R-3m B13C2 (0001)/I-4 ZnAl2Se4 (100) | ML-r2SCAN+rVV10 with HSE06 band edges (remark: this method failed a lab check) | electron barrier 1.88 eV
P6/mmm YSi2 (10-11)/Fm-3m KCl (100), fit 2 | ML-r2SCAN+rVV10 with HSE06 band edges (remark: this method failed a lab check) | electron barrier 2.39 eV
Pnma HfSi (110)/I4/mmm Bi2O2Se (103) | ML-r2SCAN+rVV10 with HSE06 band edges (remark: this method failed a lab check) | electron barrier -0.50 eV
Fm-3m Al(111) on R-3m TlBiS2(10-14) | ML-r2SCAN+rVV10 with HSE06 band edges (remark: this method failed a lab check) | electron barrier -0.42 eV
Pm-3m HfIr3 (100)/P-3m1 Ge2Sb2Te5 (0001) | ML-r2SCAN+rVV10 with HSE06 band edges (remark: this method failed a lab check) | electron barrier 0.08 eV
Im-3m Ta (100)/Pm-3m RbHgF3 (110) | ML-r2SCAN+rVV10 with HSE06 band edges (remark: this method failed a lab check) | electron barrier 0.05 eV
P4/nmm CuMnAs(001) on P4/nmm AcOBr(001) | ML-r2SCAN+rVV10 with HSE06 band edges (remark: this method failed a lab check) | electron barrier 1.58 eV
I4/mmm WSi2(001) on R-3m RbLaS2(0001), fit 2 | ML-r2SCAN+rVV10 with HSE06 band edges (remark: this method failed a lab check) | electron barrier 3.05 eV
Fm-3m VH2 (110)/P-4m2 Si3Ge (110) [diamond structure (100)] | ML-r2SCAN+rVV10 with HSE06 band edges (remark: this method failed a lab check) | electron barrier 0.42 eV
C2/m CuAl (001)/I4/mmm Ba2ZnN2 (110) | ML-r2SCAN+rVV10 with HSE06 band edges (remark: this method failed a lab check) | electron barrier 0.01 eV
Pm-3m PdCu3(100) on F-43m InP(110) | ML-r2SCAN+rVV10 with HSE06 band edges (remark: this method failed a lab check) | electron barrier 0.37 eV
Im-3m W (110)/I23 Bi12GeO20 (110) | ML-r2SCAN+rVV10 with HSE06 band edges (remark: this method failed a lab check) | electron barrier 1.25 eV
P6_422 TaSi2 (10-10)/P-4m2 AlGaAs2 (112) [zincblende (110)] | ML-r2SCAN+rVV10 with HSE06 band edges (remark: this method failed a lab check) | electron barrier 1.02 eV
Pnnm Pd2B(110) on P63mc CdBr2(0001) [4H polytype], fit 2 | ML-r2SCAN+rVV10 with HSE06 band edges (remark: this method failed a lab check) | electron barrier 0.18 eV
Cmcm VB (001)/Fm-3m RbF (100) | ML-r2SCAN+rVV10 with HSE06 band edges (remark: this method failed a lab check) | electron barrier 0.89 eV
C2/m CuAl (001)/P6/mmm Li3N (11-20) | ML-r2SCAN+rVV10 with HSE06 band edges (remark: this method failed a lab check) | electron barrier 0.47 eV
Im-3m Nb (110)/Fm-3m SrTe (100), fit 2 | ML-r2SCAN+rVV10 with HSE06 band edges (remark: this method failed a lab check) | electron barrier 0.19 eV
Pm-3m MgPd (110)/P2_1/m HfSe3 (001) | ML-r2SCAN+rVV10 with HSE06 band edges (remark: this method failed a lab check) | electron barrier 0.14 eV
P4/nmm HfSiS (001)/F-43m GaAs (110) | ML-r2SCAN+rVV10 with HSE06 band edges (remark: this method failed a lab check) | electron barrier 0.81 eV
P6/mmm TaB2(0001) on C2/m As2Te3(001) | ML-r2SCAN+rVV10 with HSE06 band edges (remark: this method failed a lab check) | electron barrier 0.08 eV
P6_3/mmc Pt2B (0001)/P2_1/c HfO2 (11-1) | ML-r2SCAN+rVV10 with HSE06 band edges (remark: this method failed a lab check) | electron barrier 2.34 eV
I4_1/amd YSi2 (001)/Pnma CaTiO3 (010) | ML-r2SCAN+rVV10 with HSE06 band edges (remark: this method failed a lab check) | electron barrier 0.36 eV
Fm-3m Pt (111)/F-43m LiZnP (110) | ML-r2SCAN+rVV10 with HSE06 band edges (remark: this method failed a lab check) | electron barrier 0.88 eV
P6_3/mmc Ti2InN (0001)/P2/c InNbO4 (010) | ML-r2SCAN+rVV10 with HSE06 band edges (remark: this method failed a lab check) | electron barrier 0.62 eV